Surrogate-model predictions

We ran estimated r2SCAN+rVV10 on I41md NbP(101) on Pnma SrCaSn(001) (remark: this method failed a lab check: work of separation) and found that its ideal work of separation is 1.85 J/m^2. We ran estimated r2SCAN+rVV10 on Pnma LaAsTe(001) on I-42d AgGaSe2(110) and found that its ideal work of separation is 0.64 J/m^2.